Crystal  Space group  Theory  Elastic tensor component C11 [GPa]
Cr28B3Mo35Os9  R-3m  ML-DFT-r2SCAN  435
LaMnZn  Cmcm  ML-DFT-r2SCAN  90
SrIrGaSn  R3m  ML-DFT-r2SCAN  135
Sr2Au3Ge  Pmm2  ML-DFT-r2SCAN  87
Tb₅Sb₃  I4/mcm  ML-DFT-r2SCAN  123
MnIn₄As₆Pd  P3̄m1  ML-DFT-r2SCAN  110
Ni2Pd2SnGe  P4mm  ML-DFT-r2SCAN  195
La₃Rh₂Si  P4/mmm  ML-DFT-r2SCAN  104
BaInSe2  R3m  ML-DFT-r2SCAN  59
Cr3CN  Pm-3m  ML-DFT-r2SCAN  439
Rh₅NbIn₆  Immm  ML-DFT-r2SCAN  230
Mo2N  Pmm2  ML-DFT-r2SCAN  522